Machine-learning estimates, not calculations

compound  symmetry  case  theory  remark  result
ordered zincblende GaInAs2  -  Pd diffusing interstitially, q=+1  ML-estimated DFT-r2SCAN  -  migration barrier 0.21 eV
hexagonal gallium nitride  -  Zr_Ga-Sc_Ga pair  estimated DFT-HSE06  -  Eb (neutral defects, positive if bound) 0.09 eV
C  Fd-3m  Sb on C's site next to Sc on C's site  estimated DFT-HSE06  -  Eb (neutral defects, positive if bound) 4.34 eV
anatase titanium dioxide  -  Mn_i-Mg_Ti pair  ML-estimated DFT-HSE06  shallow levels aren't counted  double acceptor level (−2/−1) above Ev 3.49 eV
cubic BAs  F-43m  Si on As's site next to interstitial Ni  ML-predicted DFT-HSE06  shallow levels aren't counted  acceptor level (−1/0) above Ev 0.21 eV
m-hafnium oxide  -  N_i-Br_O pair  estimated DFT-HSE06  shallow levels aren't counted  transition level (+3/+4) above Ev 1.06 eV
diamond-cubic germanium  -  diffusion of the Fe_Ge-V_Ge complex, q=-1  ML-predicted DFT-HSE06  -  migration barrier 0.9 eV
HZO (HfZrO4)  Pc  Zn_Hf-N_O pair, modeled as an ordered alloy  estimated DFT-HSE06  shallow levels aren't counted  double donor level (+1/+2) above Ev 1.85 eV
α-Al2O3  R-3c  Fe on Al's site next to interstitial Co  surrogate DFT-HSE06  -  Eb (Fe_Al^× + Co_i^• -> (Fe_Al–Co_i)^•, positive if bound) 0.87 eV
cubic gallium arsenide  -  Co_i-Se_As pair  surrogate DFT-HSE06  -  Eb (neutral defects, positive if bound) -0.11 eV
monoclinic gallium oxide  -  N_i-Ti_Ga pair  ML-estimated DFT-HSE06  shallow levels aren't counted  double donor level (+1/+2) above Ev 1.86 eV
LaAlO3  R-3c  Ni migration by the interstitial mechanism, rhombohedral, charge 0  ML-DFT-r2SCAN  -  migration barrier 1.27 eV
zincblende gallium antimonide  -  Cu_i-Mg_Ga pair  ML-estimated DFT-HSE06  -  Eb (Fermi energy at mid-gap, positive if bound) 0.37 eV
wurtzite ZnO  P63mc  Cl on O's site next to Te on O's site  surrogate DFT-HSE06  shallow levels aren't counted  double donor level (+1/+2) below Ec 2.35 eV
α-quartz silica  -  Zn diffusing interstitially, q=+1  estimated DFT-r2SCAN  -  migration barrier 0.16 eV
W  Im-3m  As migration by the vacancy mechanism, bcc, on W's site, paired with a vacancy of W  surrogate DFT-r2SCAN  -  migration barrier 2.04 eV
wurtzite AlN  P63mc  Mg on Al's site next to interstitial Li  estimated DFT-HSE06  -  Eb (Fermi energy at mid-gap, positive if bound) 0.81 eV
4H-silicon carbide  -  Be_C-B_Si pair  ML-estimated DFT-HSE06  -  Eb (B_Si′ + Be_C′ -> (B_Si–Be_C)′′, positive if bound) 0.23 eV
bixbyite indium oxide  -  N_i-Ba_In pair  ML-predicted DFT-HSE06  -  Eb (Ba_In′ + N_i^• -> (Ba_In–N_i)^×, positive if bound) 0.77 eV
silicon-I  -  Co_i-Cl_i pair  estimated DFT-HSE06  shallow levels aren't counted  donor level (0/+1) above Ev 0.67 eV
zinc-blende SiGe  F-43m  Ni on Ge's site next to P on Si's site, an ordered alloy  estimated DFT-HSE06  -  Eb (Ni_Ge′ + P_Si^• -> (Ni_Ge–P_Si)^×, positive if bound) 0.75 eV
zincblende gallium phosphide  -  Mn diffusing interstitially, q=0  ML-DFT-r2SCAN  -  migration barrier 0.56 eV
boron nitride (BN)  F-43m  Si_B-Fe_B pair  surrogate DFT-HSE06  shallow levels aren't counted  donor level (0/+1) above Ev 3.1 eV
zincblende indium phosphide  F-43m  O_i-Si_In pair  ML-estimated DFT-HSE06  -  Eb (Si_In^• + O_i^× -> (Si_In–O_i)^•, positive if bound) 0.45 eV